ML-HSE06 gives the (110) surface of Ca3O7Sn2 in Cmc21 (from the bulk band edges) an ionization energy of 7.27 eV.
ML-r2SCAN gives crystalline AuAlN2 on alumina (remark: a learned potential made the glass; this method failed a lab check) an effective work function of 4.42 eV.